Estimates only: a machine-learned model predicted what each named method would give, and no value below is a calculation or measurement. Some random noise has been added.

Estimated r2SCAN | Nb(110) in contact with La2O3(0001) (A-type sesquioxide structure) across an interface containing a sheet density of 5.3e14 P atoms per cm² (remark: not checked against measurements) | relaxed separation work (lower of the values for leaving the impurity on the film or on the substrate) | 1.2 J/m²
The predicted relaxed work of separation (cost per unit area of detaching the film, with the impurity on the more favourable face) for Au(111) on BaO-ended BaZrO3(001) (cubic perovskite structure) with 3.4 F atoms per square nanometre trapped beneath the film (remark: this method failed a lab check: a work of adhesion's change between two substrates), using estimated r2SCAN+rVV10, is 0.6 J/m².
The entry for B-ended aluminium diboride-type TaB2(0001) coated with Cu(001), with 5.3 atoms of F per square nanometre at the boundary (remark: not checked against measurements) records the estimated r2SCAN relaxed film-substrate work of separation as 1.1 J/m².
Note that the estimated r2SCAN relaxed separation work (lower of the values for leaving the impurity on the film or on the substrate) for Ir(111) in contact with ZnO(10-10) (wurtzite structure) across an interface containing 6.0e14 atoms/cm² of H (remark: not checked against measurements) is 1.12 J/m².
For the relaxed film-substrate work of separation of an overlayer of Al(111) on HfSi2(101) (C49 structure) with F at 6.7 atoms per nm² at the buried interface (remark: not checked against measurements), estimated r2SCAN yields 0.8 J/m2.
We report the estimated r2SCAN relaxed work of separation for the Bi(0001)/VC(001) (rock salt structure) stack with 4.9 atoms of P per square nanometre between the layers (remark: not checked against measurements) as 0.1 J/m².
In the case of the In(101)/Ti-ended Ti5Si3(0001) (Mn5Si3 structure) interface after the addition of H at a dose of 7.7e14 cm^-2 (remark: this method has passed no lab check, and failed one on pairs that react), the relaxed adhesion energy (work per area to split the interface, minimized over which surface keeps the impurity) from estimated r2SCAN+rVV10 is 1.7 J/m2.
Question: For the interface between Ru(0001) and Sr-ended orthorhombic perovskite-type SrSnO3(010) containing Cr impurities at 1.1e15 cm⁻² (remark: not checked against measurements), what is the interfacial work of separation (both surfaces relaxed, impurity retained by the one that binds it more strongly) in estimated r2SCAN? Answer: 1.8 J/m².
If estimated r2SCAN+rVV10 is used for the interface between Sn(100) and AlF3(11-20) (rhombohedral trifluoride structure) containing 7.7 Cl atoms per square nanometre (remark: this method failed a lab check: a work of adhesion's change between two substrates), the resulting relaxed interfacial work of separation is 0.4 J/m2.
Checked the estimated r2SCAN+rVV10 relaxed interfacial work of separation for Au(001)/SiO2(101) (α-cristobalite structure) with O at 0.93 monolayer coverage between film and substrate (remark: this method failed a lab check: a work of adhesion's change between two substrates) and got 0.36 J/m2.
With exchange and correlation described by estimated r2SCAN+rVV10, the work of separation after relaxation for Si-ended X1 oxyorthosilicate-type La2SiO5(010) coated with CuAu(101), with Cl at 4.8 atoms per nm² at the boundary (remark: this method failed a lab check: a work of adhesion's change between two substrates) is 0.55 J/m2.
With the estimated r2SCAN functional, the relaxed work of separation (cost per unit area of detaching the film, with the impurity on the more favourable face) for Zn(0001)/ζ-Fe2N-type W2C(101) with a sheet density of 5.9e14 H atoms per cm² between film and substrate (remark: not checked against measurements) works out to about 1.3 J/m².
We report the estimated r2SCAN relaxed separation work for the interface between Bi(0001) and MnP-type NiSi(210) containing an amount of C equivalent to 3/4 ML (remark: not checked against measurements) as 0.54 J/m².
